Surrogate-model predictions

Compound  Symmetry  System  Theory  Remark  Result
monoclinic HZO  Pc  missing zirconium atom paired with lanthanum at the hafnium position, alloy in an ordered configuration  ML-estimated HSE06  shallow levels aren't counted  (5-/3-) transition level above the valence band 2.28 eV
indium(III) phosphide  -  chromium interstitial paired with a chlorine interstitial  surrogate HSE06  shallow levels aren't counted  (-/0) acceptor level above the valence band 1.32 eV
quartz (silicon dioxide)  P3221  sodium interstitial paired with an iron interstitial  ML-HSE06  shallow levels aren't counted  (-/+) transition level above the valence band 6.44 eV
aluminum nitride  -  beryllium interstitial paired with arsenic at the nitrogen position  surrogate HSE06  shallow levels aren't counted  (2+/4+) transition level above the valence band 0.11 eV
β-silicon nitride  -  titanium at the silicon position paired with niobium at the silicon position  surrogate HSE06  shallow levels aren't counted  (0/+) donor level above the valence band 2.76 eV
fluorite calcium fluoride  -  nitrogen at the fluorine position paired with nitrogen at the fluorine position  estimated HSE06  shallow levels aren't counted  (+/2+) double donor level above the valence band 2.86 eV
4H-SiC  P63mc  interstitial C next to interstitial Li  estimated HSE06  shallow levels aren't counted  (+/2+) double donor level above the valence band 0.75 eV
bixbyite indium sesquioxide  Ia-3  indium divacancy  ML-predicted HSE06  shallow levels aren't counted  (3-/-) transition level above the valence band 2.29 eV
gallium(III) nitride  -  sodium at the gallium position paired with cadmium at the gallium position  estimated HSE06  shallow levels aren't counted  (2-/-) double acceptor level above the valence band 1.05 eV
corundum (aluminium oxide)  -  yttrium at the aluminum position paired with molybdenum at the aluminum position  estimated HSE06  shallow levels aren't counted  (3-/2-) triple acceptor level above the valence band 8.04 eV
m-zirconium oxide  -  chlorine interstitial paired with hafnium at the zirconium position  estimated HSE06  shallow levels aren't counted  (0/+) donor level above the valence band 2.38 eV
CuAu-type InGaAs2  -  tantalum at the gallium position paired with germanium at the indium position, alloy in an ordered configuration  ML-predicted HSE06  shallow levels aren't counted  (+/2+) double donor level above the valence band 0.34 eV